Every entry in this file is a machine-learned estimate of what the listed functional would return, not a calculated or measured result. Some random noise has been added.

Estimated r2SCAN+rVV10 relaxed adhesion energy (work per area to split the interface, minimized over which surface keeps the impurity) for the Al3Sc(111)/TiSi2(111) (C54 structure) interface after the addition of S at 10.4 atoms per nm² (remark: this method has passed no lab check, and failed one on pairs that react): about 1.4 J/m².
Note that the estimated r2SCAN+rVV10 separation energy per unit area (after relaxation, impurity kept on the side that minimizes the energy) for the In(101)-on-polar orthorhombic hafnia-type HfO2(100) interface carrying N at 6.6 atoms per nm² (remark: this method failed a lab check: a work of adhesion's change between two substrates) is about 1.2 J/m2.
The estimated r2SCAN+rVV10 number for the film-substrate work of separation (including relaxation, with the impurity remaining on the surface where it is more stable) of the interface between Co(0001) and ZrO2(101) (tetragonal zirconia structure) containing 1.1e15 H atoms per square centimetre (remark: this method failed a lab check: a work of adhesion's change between two substrates) is 0.62 J/m2.
This section concerns Nb(110)/rutile-type MgF2(101) with 3.9 atoms of S per square nanometre between film and substrate (remark: not checked against measurements), whose relaxed separation work (lower of the values for leaving the impurity on the film or on the substrate) in estimated r2SCAN is 0.1 J/m².
Applied to the Bi(0001)/C49-type HfSi2(111) junction incorporating 5.3 atoms of S per square nanometre (remark: not checked against measurements), estimated r2SCAN gives the work of separation after relaxation as about 0.08 J/m².
For VC(110) (rock salt structure) covered first with 13.8 H atoms per square nanometre and then with RuAl(110) (remark: this method has passed no lab check, and failed one on pairs that react), the estimated r2SCAN+rVV10 relaxed work of separation (impurity left on the energetically preferred surface) is 2.54 J/m².
Q: What is the estimated r2SCAN+rVV10 work of adhesion (energy per area to part the interface into relaxed surfaces, leaving the impurity where the energy is lower) for delafossite-type PtCoO2(01-12) coated with Pt(001), with an amount of F equivalent to 1/4 ML at the boundary (remark: this method has passed no lab check, and failed one on pairs that react)? A: 1.8 J/m2.
We report the estimated r2SCAN+rVV10 separation energy per unit area (after relaxation, impurity kept on the side that minimizes the energy) for an interface holding 1.8 atoms/nm² of F between Cd(0001) and B-ended AlB2(0001) (aluminium diboride structure) (remark: this method has passed no lab check, and failed one on pairs that react) as about 1.08 J/m².
According to estimated r2SCAN+rVV10, the work of adhesion (energy per area to part the interface into relaxed surfaces, leaving the impurity where the energy is lower) for a layer of Ti(0001) on a substrate of Ga-ended Ti2GaC(0001) (211 MAX structure) with B at a dose of 5.3e14 cm^-2 sandwiched between them (remark: this method has passed no lab check, and failed one on pairs that react) equals 3.60 J/m².
Question: For the Cu(001)/MoB(112) (α-MoB structure) boundary decorated with B impurities at 3.9e14 cm⁻² (remark: this method has passed no lab check, and failed one on pairs that react), what is the relaxed separation work (lower of the values for leaving the impurity on the film or on the substrate) in estimated r2SCAN+rVV10? Answer: 3.7 J/m².
For the relaxed work of separation for an interface holding B at 5.9 atoms per nm² between Zn(0001) and C-ended tungsten carbide-type WC(0001) (remark: not checked against measurements), the estimated r2SCAN value is 1.2 J/m2.
Note on an interface holding 1.3e15 S atoms per square centimetre between CuAu(101) and Hf-ended HfB2(0001) (aluminium diboride structure) (remark: this method has passed no lab check, and failed one on pairs that react): relaxed interfacial work of separation with estimated r2SCAN+rVV10 is 1.3 J/m².
The estimated r2SCAN+rVV10 data give the relaxed work of separation (cost per unit area of detaching the film, with the impurity on the more favourable face) for W(110) on SrMoO3(110) (cubic perovskite structure) with S at an areal density of 6.8 nm^-2 where the two meet (remark: this method has passed no lab check, and failed one on pairs that react) as 1.0 J/m².
For the interfacial work of separation of the interface between Co(0001) and Ta3N5(011) (pseudobrookite structure) containing 0.43 ML of O (remark: not checked against measurements), estimated r2SCAN yields about 0.9 J/m2.
In estimated r2SCAN, the film-substrate work of separation (including relaxation, with the impurity remaining on the surface where it is more stable) associated with Y(0001) deposited over a sheet density of 8.4e14 B atoms per cm² on rock salt-type HfC(001) (remark: not checked against measurements) is 2.40 J/m².
Property: relaxed adhesion energy (work per area to split the interface, minimized over which surface keeps the impurity); system: the interface between Fe(110) and MnP-type NiGe(011) containing 4.7 C atoms per square nanometre (remark: not checked against measurements); estimated r2SCAN value: 2.41 J/m2.
Applied to the V(110)/PbF2(111) (fluorite structure) stack with 12.2 S atoms per square nanometre between the layers (remark: not checked against measurements), estimated r2SCAN gives the work of adhesion (energy per area to part the interface into relaxed surfaces, leaving the impurity where the energy is lower) as 0.12 J/m2.
